InAlP2(001)/PdGa interface by ML-r²SCAN → interface energy 0.90 J/m²
ZnSe(001)/PtCoO2 interface by ML-r²SCAN → interface energy -1.24 J/m²
Hf5Si3 on BP(110) by ML-r²SCAN → interface energy 1.15 J/m²
GaSb(110)/MoIr3 interface by ML-r²SCAN → interface energy 1.04 J/m²